{"compound": "InGaAs (In fraction 0.5)–InGaP (In fraction 0.875) heterointerface, (001) orientation, at the in-plane lattice constant of GaAs₀.₅₆₂₅P₀.₄₃₇₅", "method": "ML-HSE06 + SOC", "remark": "this method failed a lab check", "hole barrier from the first layer into the second [eV]": 0.54}
{"compound": "C₁₀H₂₆O₆P₂Sn", "space_group": "P1̄", "system": "point defect V_O, growth conditions most conducive to defect formation", "method": "ML-r2SCAN with HSE06 band edges", "remark": "further charges may be stable", "formation energy with Fermi level in mid gap [eV]": 1.05}
{"compound": "Cs₄AuBr₂Cl", "space_group": "P2/m", "method": "ML-r2SCAN+rVV10, averaged at 300 K", "mean hole mass [mₑ]": 3.8}
{"compound": "NaScO₂(0001)/Ge(100) interface", "method": "ML-r2SCAN+rVV10", "remark": "this method failed a lab check", "work of separation [J/m²]": 0.52}